Learned estimates of DFT results for possibly hypothetical materials (not first-principles results).

ML-r2SCAN meta-GGA run on Sc₄InRuTiTa₄O₂₀ (P-1), (001) surface plane finished: VBM depth below vacuum = 4.5 eV
ML-r2SCAN+rVV10 run on RbNaPaBr₆ (P-31c), (0001) surface plane finished: VBM depth below vacuum = 3.9 eV